Compound	Space group	Method	Resistivity ρ at 300 K [micro-ohm cm]
Y5BP3	P63/mcm, no. 193	ML-r²SCAN	125
Pd3Ag2S2	Fd-3m, no. 227	ML-PBEsol+SOC	73
Sc2AgTe	P42/mcm, no. 132	ML-r²SCAN	54
Cs3Sn7	Cmmm	ML-GGA-PBEsol	98
Zr3Pd2P	P4132, no. 213	ML-r²SCAN	180
RuNiSb	F-43m	ML-GGA-PBEsol	10
YAgGe	P63mc, no. 186	ML-r²SCAN	47
ScPd2	Fd-3m, no. 227	ML-GGA-PBEsol	33
LaSc2S4	Pnma, no. 62	ML-r²SCAN	73
Mo2Sb	P-3m1, no. 164	ML-r²SCAN	33
Rh3Te4	C2/m	ML-r²SCAN	56
Y2TaRe6N9	P21/m	ML-GGA-PBEsol	104
LuBe2Si2	I4/mmm	ML-r²SCAN	15
Ba2Mg4GaGe3	P-4m2, no. 115	ML-r²SCAN	38
Y2CrZr3	Cmcm, no. 63	ML-r²SCAN	119
Ir3Pt5	P4/mmm, no. 123	ML-GGA-PBEsol	13
MgTi4N5	I4/m, no. 87	ML-GGA-PBEsol	20
V3SiO	Cmcm, no. 63	ML-GGA-PBEsol	55
Zr3Ag2Zn4	P-3m1	ML-r²SCAN	68
Dy3GaSn4	P-6, no. 174	ML-r²SCAN	32
Zr9Ti4Ga5As12N2	P-43m, no. 215	ML-PBEsol+SOC	77
LuRu3Ga2	P6/mmm	ML-r²SCAN	37
ZnGa2	P-3m1, no. 164	ML-r²SCAN	8
Y2IrCu	R3m	ML-PBEsol+SOC	33
Tb4S3	R-3m, no. 166	ML-r²SCAN	57
Nb4CSi	C2/m, no. 12	ML-r²SCAN	38
Ca9La2Zn3Ni9Pt2	P2/m	ML-GGA-PBEsol	36
Mg2PdZn2	C2/c, no. 15	ML-GGA-PBEsol	10
Nb4B	Pmc21, no. 26	ML-r²SCAN	63
Ti4GeC4Sc	P63/mmc	ML-r²SCAN	25
La2HfNb2W	C2/m	ML-r²SCAN	112
rock-salt TbP	-	ML-GGA-PBEsol	25